Estimates for ideal, clean interfaces

Compound  Theory  Work of separation [J/m²]
I4/mcm Ta2Si(211) on Fm-3m Pt(110)  ML-estimated r²SCAN+rVV10  5.38
Pm-3m HoTl(111) on P6422 TaSi2(0001)  ML-estimated r²SCAN+rVV10  2.67